The following values are all machine-learning estimates of the named functional's results, rather than calculations or measurements. Some random noise has been added.

Next is the ZrIr2 (relaxed from COD 1522490)/SiGe(001) interface with interstitial W (remark: an idealized interface), where ML-r2SCAN puts the minimum segregation energy (interface minus semiconductor interior, at the most favourable site) at -1.9 eV.
Within ML-r2SCAN, the segregation energy for the Pd_i defect at the boundary between Si3Ge(001) and a film of amorphous Y2Zr2O7 (remark: an idealized interface; a learned potential made the glass) comes to about 0.1 eV.
Property: segregation energy per atom (most stable interface position minus a position inside the semiconductor); system: a single In atom replacing Ge at the interface of Ge(001) with an overlayer of amorphous La2O3 (remark: an idealized interface; a learned potential made the glass); ML-r2SCAN value: about -1.2 eV.
With exchange and correlation described by ML-r2SCAN, the dopant segregation energy (best interface site relative to the semiconductor interior, negative if the interface is preferred) for interstitial Sc at the interface between Ir2Si and Ge(110) (remark: an idealized interface) is -3.2 eV.
Property: interface segregation energy; system: Sb on the Si sublattice at the buried interface of Pt5Ga3-covered Si(001) (remark: an idealized interface); ML-r2SCAN value: -0.7 eV.
